# Surrogate-model predictions for materials that may not exist

Crystal	Space group	Case	Functional	Remark	Result
Y3CuGeSe7	P63, #173	Cr_Cu defect, optimal growth conditions for forming the defect	ML-r²SCAN with HSE06 band edges	further charges may be stable	formation energy with Fermi level in mid gap 1.18 eV
calcium zinc telluride Ca7ZnTe8	F-43m, #216	Li_Zn defect	an ML model of the study of a defect (r²SCAN+rVV10, against HSE06's band edges)	further charges may be stable	defect's formation energy in mid-gap, under the growth that favours it 0.24 eV
Ac(OH)2Br	P21/m, #11	S_Br defect	an ML model of the study of a defect (r²SCAN, against HSE06's band edges)	further charges may be stable	defect's formation energy in mid-gap, under the growth that favours it 0.91 eV
barium indium oxide Ba4In2O7	P21/c, #14	In_Ba defect, optimal growth conditions for forming the defect	ML-r²SCAN with HSE06 band edges	further charges may be stable	formation energy with Fermi level in mid gap 0.46 eV